Learned estimates of DFT results for known or invented materials:

With ML-DD-r²SCANH with spin-orbit coupling, we obtain for LaPN2 [I-42d] an estimated band gap of 2.1 eV.

Calculations on the (110) surface of Ta4VW3 [Pmmm] with ML-r2SCAN yield a work function of 4.4 eV.

Calculations on non-crystalline As₀.₄₇Ga₀.₄₄S₀.₀₉ with ML-r²SCAN+D3 (remark: a learned potential made the glass) yield a formation energy of -0.4 eV/atom.

Calculations on Pb(TeO3)2 [P21] with ML-r²SCAN+rVV10 yield an energy of formation of -1.1 eV per atom.

With ML-r2SCAN, we obtain for TlVOF4 [P21/c] (remark: without LO-TO splitting) a top optical phonon of 997 cm⁻¹.

Calculations on a PbTi₀.₂₅Ge₀.₇₅O₃/LaGaO₃ heterostructure, coherently strained to (001)-oriented LaAl₀.₇₅Sc₀.₂₅O₃ with an ML model of a dielectric-dependent hybrid with spin–orbit coupling (remark: this method failed a lab check) yield an electron barrier from the first layer into the second of 2.0 eV.

Calculations on the Ca₃Al₈Ga(0001) surface [R3m] with ML-r²SCAN+rVV10 yield a surface energy of 0.9 J/m².

Calculations on Bi₂Ti₄O₁₁ [I4₁] with ML-r2SCAN yield a mean lattice thermal conductivity with one isotope of each element at 300 K by the Boltzmann equation in r2SCAN of 1.8 W/(m K).